Rough figures, taken from calculations and perturbed at random

approximate HSE06 gives substitutional Zr on the Hf site as a nearest neighbour of a vacant Hf site in o-HfO2 (Pca21) (remark: Zr_Hf–v_Hf(0) has rearranged away from the named sites; the host may rearrange around Zr_Hf–v_Hf(0); Zr_Hf–v_Hf can rearrange into a lower defect; v_Hf(0) can rearrange into a lower defect; the host may rearrange around v_Hf(0); v_Hf can rearrange into a lower defect) an association energy for Zr_Hf(0) + v_Hf(0) → Zr_Hf–v_Hf(0) of 0.04 eV.